Estimates from a network trained on simulations (not first-principles results):

At the ML-r²SCAN with hybrid band edges level, SiGe₃ with a Ge₀.₉Ti₀.₁O₂ overlayer (remark: a learned potential made the glass; this method failed a lab check) shows a conduction-band offset ΔEc (insulator relative to the semiconductor) of 1.27 eV.